Surrogate-model predictions

crystal; functional; remark; W_sep [J/m^2]
Ag(111) coating on LaOCl(001); surrogate r2SCAN+rVV10; this method failed a lab check: a work of adhesion's change between two substrates; 0.44
hexagonal TiB2(10-11)/rhombohedral PdCoO2(0001); surrogate r2SCAN+rVV10; -; 4.84
orthorhombic Pt2Ge3(100)/orthorhombic Mo2C(111); surrogate r2SCAN+rVV10; -; 3.67
Ce(001) coating on Li2CO3(001); surrogate r2SCAN+rVV10; this method failed a lab check: a work of adhesion's change between two substrates; 0.47
cubic ScF3(110)/orthorhombic LaInO3(001); surrogate r2SCAN+rVV10; -; 1.75
Fm-3m Cu(100) on P42/mnm MgH2(100); surrogate r2SCAN+rVV10; this method failed a lab check: work of separation; 1.59
V(110) on TiAl-ended Ti3AlC(111) (antiperovskite structure); surrogate r2SCAN+rVV10; this method has passed no lab check, and failed one on pairs that react; 4.78
I41md TaAs(103) on I-42d CuInSe2(101); surrogate r2SCAN+rVV10; this method failed a lab check: work of separation; 0.88
Au(111) on WSi2(101) (molybdenum disilicide structure); surrogate r2SCAN+rVV10; this method has passed no lab check, and failed one on pairs that react; 2.42
pyrochlore Gd2Ti2O7(110)/cubic RbI(110); surrogate r2SCAN+rVV10; -; 0.51
tetragonal Zr5Te4(100)/cubic Nb3Sn(100); surrogate r2SCAN+rVV10; -; 1.48
orthorhombic Y4C5(010)/cubic RhSi(111); surrogate r2SCAN+rVV10; -; 3.35
tetragonal PaAs2(001)/fcc Al(111); surrogate r2SCAN+rVV10; -; 1.29
bcc W(110)/antifluorite Mg2Si(110); surrogate r2SCAN+rVV10; this method failed a lab check: work of separation; 3.41
tetragonal TiAlN2(001) [rock salt (100)]/hexagonal LaSeF(10-10); surrogate r2SCAN+rVV10; this method failed a lab check: work of separation; 0.98
P63/mmc Dy(0001) on P6222 NbGe2(0001); surrogate r2SCAN+rVV10; -; 3.15
Os(0001) on YTaO4(−111) (M′-fergusonite structure); surrogate r2SCAN+rVV10; this method failed a lab check: a work of adhesion's change between two substrates; 1.4
rhombohedral LaCuO3(11-20)/monoclinic Sr2Ru3O10(10-1); surrogate r2SCAN+rVV10; -; 1.11
Fm-3m YP(100) on P6/mmm YSi2(10-10); surrogate r2SCAN+rVV10; -; 1.04
C2/m CoGe(100) on Pnma NiGe(011); surrogate r2SCAN+rVV10; -; 2.46
Rh(111) coating on PdSi(111); surrogate r2SCAN+rVV10; this method has passed no lab check, and failed one on pairs that react; 3.97
B2 VTc(111)/cubic C(100); surrogate r2SCAN+rVV10; this method failed a lab check: work of separation; 4.68
Fd-3m C(100) on I-42d AgGaSe2(101); surrogate r2SCAN+rVV10; -; 1.71
tetragonal TiAl(101)/hexagonal WSe2(0001); surrogate r2SCAN+rVV10; this method failed a lab check: work of separation; 0.84
hexagonal ZrNi3(10-11)/monoclinic BiVO4(110); surrogate r2SCAN+rVV10; this method failed a lab check: work of separation; 3.3
Na(110) coating on LiGaO2(100); surrogate r2SCAN+rVV10; this method failed a lab check: a work of adhesion's change between two substrates; 1.47
triclinic Bi4O7(010)/tetragonal CsN3(100); surrogate r2SCAN+rVV10; -; 0.54
Sn(100) on BaF2(110) (fluorite structure); surrogate r2SCAN+rVV10; this method failed a lab check: a work of adhesion's change between two substrates; 0.33
Pc Ag2ZnSiS4(010) on R-3m MgAl2Se4(0001); surrogate r2SCAN+rVV10; -; 0.29
Cmce Ga(001) on P63/m Sr3GaN3(0001); surrogate r2SCAN+rVV10; this method failed a lab check: work of separation; 1.74
hexagonal NbSe2(0001)/tetragonal Ta2B(101); surrogate r2SCAN+rVV10; -; 2.56
I4/mcm KInTe2(100) on Fm-3m PbSe(111); surrogate r2SCAN+rVV10; -; 0.29